Estimates for ideal, clean interfaces

Crystal & Method & Remark & Work of separation [J/m²] \\
\hline
NdPt2(111)/LaZn5(0001) junction & ML-r²SCAN+rVV10 & - & 3.31 \\
ditantalum silicide (101)/strontium nitride iodide (10-14) junction & ML-r²SCAN+rVV10 & this method failed a lab check: work of separation & 1.41 \\
barium indate (100)/YCuS2(100) junction & ML-r²SCAN+rVV10 & - & 2 \\
cubic carbon(111)/cesium tellurium bromide (111) junction & ML-r²SCAN+rVV10 & - & 0.23 \\